Within ML-HSE06, Cs1 Np1 O6 Ta1 in Imma, orthorhombic is found to have a predicted bandgap energy of 3.43 eV.

Within ML-HSE06, Ag1 S1 Se2 Tl1 Zr1 in Cmcm, orthorhombic is found to have a predicted bandgap energy of 1.09 eV.

Within ML-HSE06, O5 Sc2 Sr2 in Pnma, orthorhombic is found to have a predicted bandgap energy of 4.80 eV.

Within ML-DD-RSH-CAM with spin-orbit coupling, Li4Zr8Nb3P9O48 in P3 is found to have a predicted bandgap energy of 6.59 eV.

Within ML-HSE06, Bi2 Cs2 Tl1 in C2/c, monoclinic is found to have a predicted bandgap energy of 0.00 eV.

Ga2 O6 Si1 Sr1 in P2₁/c, monoclinic was studied in ML-GW (G0W0 from r²SCAN), where its predicted bandgap energy equals 6.42 eV.

Br3 Cs1 in Pnma, orthorhombic was studied in ML-G0W0 with spin-orbit coupling, where its predicted bandgap energy equals 4.45 eV.

Ra4As2O in I4/mmm was studied in ML-HSE06, where its predicted bandgap energy equals 1.14 eV.

C12 Ca1 N24 Sr5 Zn6 in C222, orthorhombic was studied in ML-HSEsol, where its predicted bandgap energy equals 4.53 eV.

Within ML-HSE06, Ba3Hf3Si2O13 in P-62m is found to have a predicted bandgap energy of 5.82 eV.

Within ML-HSE06, C2 Fe14 Ga3 Tb2 in C2/m, monoclinic (remark: 4f levels left out) is found to have a predicted bandgap energy of 0.00 eV.

Within ML-HSE06, Ba2 Bi1 Hg1 P1 in C222₁, orthorhombic is found to have a predicted bandgap energy of 0.53 eV.

Within ML-HSE06, Ni1 P2 S6 Zn1 in C2, monoclinic is found to have a predicted bandgap energy of 2.80 eV.

Au1 S1 U1 in I4/mmm, tetragonal was studied in ML-HSE06, where its predicted bandgap energy equals 0.00 eV.

Bi9 Cu1 P20 Si10 in I4̄, tetragonal was studied in ML-G0W0 with spin-orbit coupling, where its predicted bandgap energy equals 0.65 eV.

K3 Na3 Se1 Te2 in P2, monoclinic was studied in ML-HSE06, where its predicted bandgap energy equals 2.82 eV.

Rb7Cu6O13 in Cmcm was studied in ML-GW (G0W0 from HSE06), where its predicted bandgap energy equals 3.44 eV.

Br1 C1 La2 N3 in Cmmm, orthorhombic was studied in ML-HSE06, where its predicted bandgap energy equals 2.63 eV.

Within ML-DD-r²SCANH with spin-orbit coupling, Mg2SnCN4 in Pnnm is found to have a predicted bandgap energy of 4.01 eV.

Within ML-DD-r²SCANH, As4 O6 Se4 in I4̄c2, tetragonal is found to have a predicted bandgap energy of 3.41 eV.

Ca1 Cs3 F9 Mn2 in P3̄m1, trigonal was studied in ML-HSE06, where its predicted bandgap energy equals 5.97 eV.

Er1 K5 Mo4 O18 Ti1 in Amm2, orthorhombic was studied in ML-HSE06 (remark: 4f levels left out), where its predicted bandgap energy equals 5.06 eV.

Er2 F12 O6 Ti1 in C2/m, monoclinic was studied in ML-HSE06 (remark: 4f levels left out), where its predicted bandgap energy equals 2.80 eV.

K3Ta2VSe3O18 in P-1 was studied in an ML model of an optimally tuned hybrid with spin-orbit coupling, where its predicted bandgap energy equals 5.40 eV.

Pd2 S5 Y2 in P4₂/m, tetragonal was studied in ML-HSE06, where its predicted bandgap energy equals 1.65 eV.

Within ML-HSE06, Cd1 Cl6 Na1 Tl1 in P3̄1c, trigonal is found to have a predicted bandgap energy of 3.52 eV.

Hf1 In1 Nb1 O6 in P3̄1c, trigonal was studied in ML-GW (G0W0 from r²SCAN), where its predicted bandgap energy equals 4.79 eV.

Ba2 Ga1 O6 W1 in R3̄m, rhombohedral was studied in ML-HSE06, where its predicted bandgap energy equals 1.33 eV.

Within ML-HSE06, CaGa2S4 in P212121 is found to have a predicted bandgap energy of 3.80 eV.

Yb4Sn4BO15 in Fd-3m was studied in ML-HSE06, where its predicted bandgap energy equals 0.22 eV.

Within ML-HSE06, Li2 O2 Sr1 in R3m, rhombohedral is found to have a predicted bandgap energy of 5.30 eV.

Sr4Mg9Pd3N5 in P-6m2 was studied in ML-HSE06, where its predicted bandgap energy equals 0.00 eV.